ML-DFT-r2SCAN predicts that CsY3F10 (Fm-3m) has a hole effective mass of 9 m₀.